According to ML-r2SCAN+U, orthorhombic Mn1 O3 Zr1 (space group Pnma) has an effective mass of electrons of 1.2 m₀.

At the ML-r2SCAN+U+rVV10 level, BiCoMn2O6 (space group P-3m1) shows an estimated band gap of 0.0 eV.

According to ML-r2SCAN+U on a learned potential's paths, diffusion of interstitial Li in orthorhombic Li1 O6 Ti2 V1 (space group Fmm2) (ion charge: 1, path: the easiest) has a migration barrier of 0.4 eV.

At the ML-r2SCAN and r2SCAN+rVV10 level, Si6H8WC2O4 (space group Cmm2) shows a low-frequency dielectric constant of 4.3.

According to ML-DFT-r2SCAN, the Cu(Mn) alloy at 850 K has a free energy of solute segregation to grain boundaries of -0.2 eV.

According to ML-r2SCAN+rVV10, triclinic C17H14N2O4 (space group P-1) has an effective mass of electrons of 8 m₀.

At the ML model of the study of adsorption in HSE06 (starting from r2SCAN+rVV10's structures) level, the (115) tetragonal Al4 Ni15 Os1 surface (space group P4/mmm) shows a HSE06-calculated oxygen adsorption energy ΔE_O of -0.4 eV.

According to ML-DFT-r2SCAN, monoclinic Ba4 O16 Sn11 Zn1 (space group Pm) (T/K = 300) has a lattice thermal conductivity without isotope scattering of 1.4 W m-1 K-1.

According to ML-r2SCAN+U, orthorhombic O6 Ra1 Ta2 (space group Pbam) has a hole effective mass mh* of 2.3 m₀.

According to ML-r2SCAN, quasi-harmonic to first order, cubic C1 Mg3 V3 (space group Fd-3m) has a mean linear thermal expansion coefficient at 300 K from r2SCAN of 10 ppm/K.

At the ML-r2SCAN+rVV10 with HSE06 band edges level, a film of hexagonal AlN(10-10) on cubic PtAs2(100) shows a valence band lineup (AlN measured from PtAs2) of -2.3 eV.

According to ML-DFT-r2SCAN, crystalline Nb3HfC4 on an amorphous ZrO2 substrate, with 7 interfacial O atoms per nm² (remark: a learned potential made the glass) has a rigid work of separation of 3.1 J m-2.

At the ML-DFT-r2SCAN level, SnO2–ZnO–SiO2 glass (55 mol% SnO2, 23 mol% ZnO, 22 mol% SiO2) (remark: a learned potential made the glass) shows a static dielectric constant ε0 of 12.

According to ML-r2SCAN with HSE06 band edges, V_N in monoclinic As3 N5 (space group C2/c) (remark: further charges may be stable) has a (0/−) charge transition level above the VBM of 1.8 eV.

At the ML-r2SCAN+rVV10 level, La3InS6 (space group Cmc21) (remark: without LO-TO splitting) shows a highest optical phonon frequency at Γ of 339 1/cm.

At the ML-DFT-HSE06 level, rhombohedral Ca1 O6 S2 (space group R3) shows an estimated band gap of 7.1 eV.

According to ML-DFT-HSE06, the (10-2) monoclinic B8 Cd1 S16 Sr3 surface (space group P2) (from the bulk band edges) has an E_vac − E_VBM of 6.4 eV.

At the ML-DFT-HSE06 level, the (10-17) rhombohedral Hf1 O4 S1 Sc2 surface (space group R-3m) (from the bulk band edges) shows an E_vac − E_VBM of 6.2 eV.

According to ML-r2SCAN with HSE06 band edges, Pt_Sn in orthorhombic ordered Sn0.75Ge0.25O2 (space group Immm) (remark: further charges may be stable) has a (0/−) charge transition level above the VBM of 3.3 eV.

According to ML-r2SCAN+rVV10 with HSE06 band edges, Tb_Ba in orthorhombic Ba2 Sb2 Zn1 (space group Ibam) (remark: further charges may be stable; 4f levels left out) has a (+/0) charge transition level above the VBM of 0.8 eV.

According to ML-DFT-r2SCAN, Ba in Al at 850 K has a free energy of solute segregation to grain boundaries of -2.2 eV.

According to ML-DFT-r2SCAN, monoclinic As3 Rh1 Si3 (space group P2_1) has a hole effective mass mh* of 0.5 m₀.

According to ML-r2SCAN+rVV10 with HSE06 band edges, P63/mmc C(0001) on P3121 B2O3(01-11) (remark: this method failed a lab check) has an Ec − EF at the interface of 2.8 eV.

According to ML-DFT-r2SCAN, orthorhombic O6 Pb2 Pt1 (space group Pnnm) has a hole effective mass mh* of 2.9 m₀.

At the ML-r2SCAN with HSE06 band edges level, Sr_Cd in orthorhombic Cd1 Cl1 S2 Sb1 (space group Pnma) (Δμ at the growth limit of lowest defect ΔHf) (remark: further charges may be stable) shows an E_form (EF at midgap) of 0.8 eV.

At the ML-DFT-r2SCAN level, Te in hcp Co at 700 K shows a free energy of solute segregation to grain boundaries of -0.8 eV.

According to ML-r2SCAN+U, rhombohedral Ir2 Ni29 O32 (space group R-3m) has an effective mass of electrons of 1.6 m₀.

At the ML-HSE06+SOC level, the Al0.125Ga0.875As0.5625P0.4375/Al0.5Ga0.5As0.25Sb0.75 heterojunction, pseudomorphic on InP(001) (remark: this method failed a lab check) shows a conduction band lineup (Al0.5Ga0.5As0.25Sb0.75 measured from Al0.125Ga0.875As0.5625P0.4375) of 0.5 eV.

According to ML-DFT-r2SCAN, Cs3Sr2HgF9 (space group C2/c) has an effective mass of electrons of 0.9 m₀.

According to ML-DFT-r2SCAN, the (101) tetragonal Cu1 La1 Ni1 P1 Sn1 surface (space group P4/nmm) has a work function φ of 2.9 eV.

According to ML-r2SCAN+rVV10, amorphous Hf75Si11Ta10Ge4 oxide (remark: a learned potential made the glass) has a modulus of elasticity of 130 GPa.

According to ML-DFT-r2SCAN, LaPd5/ZnO(0001) has an interfacial energy σ of -0.7 J m-2.